Task: estimate the ML-r²SCAN result for LiTiO(NbO4) in Pnma, #62.
Answer: integrated intensity of the strongest infrared absorption band 2670 km/mol

Q: What does ML-r²SCAN give for BaTh(AsO4)2 in C2/c?
A: The integrated intensity of the strongest infrared absorption band is 1446 km/mol.

Q: What does ML-r²SCAN and HSE06 give for Ca2Ag(PO4)2 in C2/m, #12?
A: The integrated intensity of the strongest infrared absorption band is 2487 km/mol.

Task: estimate the ML-r²SCAN+rVV10 and r²SCAN result for BTe2 in P21/c, #14.
Answer: integrated intensity of the strongest infrared absorption band 259 km/mol

Q: What does ML-r²SCAN give for Cd2GaTaN4 in I-42m, #121?
A: The integrated intensity of the strongest infrared absorption band is 4030 km/mol.

Task: estimate the ML-r²SCAN result for MgW2O7 in P21/c, #14.
Answer: integrated intensity of the strongest infrared absorption band 1584 km/mol

Task: estimate the ML-r²SCAN result for Li2BaTe2 in I4/mmm, #139.
Answer: integrated intensity of the strongest infrared absorption band 605 km/mol

Q: What does ML-r²SCAN give for Er2Hf2S5Se2 in I4/mmm?
A: The integrated intensity of the strongest infrared absorption band is 2473 km/mol.